Estimates, from a fitted model

# ML-estimated average atomic volume [Å³]; ML-estimated coefficient of thermal conductivity [W/m·K]; ML-estimated Debye temperature [K]; ML-estimated bulk modulus [GPa]
RbSnVO$_5$ 15.7, 2.15, 377, 70
ScSn 23, 23.8, 308, 71
SrCdSnS$_4$ 26, 1.04, 232, 37.7
EuHO (space group Fm-3m) 14.2, 3.27, 315, 59
Ag2La2Mg 27, 9.1, 175, 46.7
Pd$_7$S$_4$ 15.7, 4.20, 247, 132
SbH10C2I4ClO2 (space group P21/c) 17.8, 0.83, 152, 10.4
LiBaO$_3$ 13.0, 1.90, 361, 74
InAs$_2$H$_6$NO$_6$ 10.8, 1.33, 307, 29.3
C7CoCsH7O6 11.6, 1.97, 267, 17.5
RbNbSi3O9 14.7, 2.24, 479, 68
Sr$_{13}$H$_{12}$Ir$_{10}$O$_{34}$F$_{10}$ 12.5, 1.86, 308, 77
GdCu$_3$(OH)$_6$Br$_3$ 13.0, 2.03, 274, 39.5
monoclinic NaH$_6$Si$_6$BrO$_2$ (space group P2$_1$/c, monoclinic) 16.9, 2.23, 301, 18.8
Pt$_3$Pd$_2$ 14.9, 65, 258, 252
RbLaF6 16.5, 1.30, 230, 31.7